Gd3Sm5O12 (space group I-43m, No. 217)
functional: ML-r²SCAN
modulus of rigidity (G): 56 GPa

CaCr4S8 (space group C2, No. 5)
functional: ML-r²SCAN+rVV10
modulus of rigidity (G): 25.2 GPa

Ni4CuGa3 (space group Cmmm)
functional: ML-r²SCAN
modulus of rigidity (G): 60 GPa

Ca3Ti8Nb8TlIn2 (space group Pmc2_1, No. 26)
functional: ML-r²SCAN
modulus of rigidity (G): 33.6 GPa

MoCo3Ni3 (space group R3, No. 146)
functional: ML-r²SCAN
modulus of rigidity (G): 89 GPa

MgSc5Pt (space group C2/m, No. 12)
functional: ML-r²SCAN
modulus of rigidity (G): 30.0 GPa

Fe17Ge6S (space group P4/mmm, No. 123)
functional: ML-r²SCAN
modulus of rigidity (G): 55 GPa

Sr2ZnSb2 (space group Ibam, No. 72)
functional: ML-r²SCAN+rVV10
modulus of rigidity (G): 23.0 GPa

Mn7InN2 (space group Fm-3m, No. 225)
functional: ML-r²SCAN
modulus of rigidity (G): 77 GPa

AgCo2O4 (space group P2/m, No. 10)
functional: ML-r²SCAN+U
modulus of rigidity (G): 38.2 GPa

MgPdPtGa (space group P-6m2, No. 187)
functional: ML-r²SCAN
modulus of rigidity (G): 41.2 GPa

Rb2Ra6Sb5HO (space group I4/mcm)
functional: ML-r²SCAN
modulus of rigidity (G): 14.4 GPa

MgAu2SiS4 (space group P-42c)
functional: ML-r²SCAN+rVV10
modulus of rigidity (G): 10.5 GPa

Li6O(AsO4)Br (space group F-43m, No. 216)
functional: ML-r²SCAN
modulus of rigidity (G): 32.8 GPa

MgZn3TeS3 (space group P3m1, No. 156)
functional: ML-r²SCAN+rVV10
modulus of rigidity (G): 26.7 GPa

Ti2Pd2Pt5Rh2Au3 (space group P4mm)
functional: ML-r²SCAN
modulus of rigidity (G): 73 GPa

Zn2TiPt2Ag (space group P4/mmm, No. 123)
functional: ML-GGA-PBEsol
modulus of rigidity (G): 59 GPa

Ca2Tb2Cu2Ti2O11 (space group P4/mmm, No. 123)
functional: ML-r²SCAN
modulus of rigidity (G): 82 GPa

AlBGe2 (space group P4/nmm)
functional: ML-r²SCAN+rVV10
modulus of rigidity (G): 60 GPa

PtIr2Sn3 (space group P6_3/mmc, No. 194)
functional: ML-r²SCAN
modulus of rigidity (G): 63 GPa

TiNiRh2 (space group P42/mmc)
functional: ML-r²SCAN
modulus of rigidity (G): 117 GPa

antifluorite disodium oxide
functional: ML-r²SCAN
modulus of rigidity (G): 32.5 GPa

ordered Al0.75Ga0.25P (space group P-43m, No. 215)
functional: ML-r²SCAN+rVV10
modulus of rigidity (G): 52 GPa

Y6TlIn5Ru8Rh (space group P-4, No. 81)
functional: ML-r²SCAN
modulus of rigidity (G): 48.4 GPa

La2Al6Ga4Co3Rh7 (space group P31m, No. 157)
functional: ML-r²SCAN
modulus of rigidity (G): 61 GPa

C18H17N3 (space group Cmm2, No. 35)
functional: ML-r²SCAN+rVV10
modulus of rigidity (G): 4.79 GPa

Al2NiGeTe7Pt8 (space group P2_1/m, No. 11)
functional: ML-r²SCAN
modulus of rigidity (G): 33.1 GPa

MnFe3B8 (space group P31m, No. 157)
functional: ML-r²SCAN
modulus of rigidity (G): 217 GPa

MgHgZn2S4 (space group I-4, No. 82)
functional: ML-r²SCAN
modulus of rigidity (G): 24.9 GPa

TiPS (space group Immm, No. 71)
functional: ML-r²SCAN+D4
modulus of rigidity (G): 93 GPa

Pd2TaIn (space group Fm-3m, No. 225)
functional: ML-LDA
modulus of rigidity (G): 39.6 GPa

Cu9Ge3Se4S8 (space group Pmn2_1, No. 31)
functional: ML-r²SCAN
modulus of rigidity (G): 29.8 GPa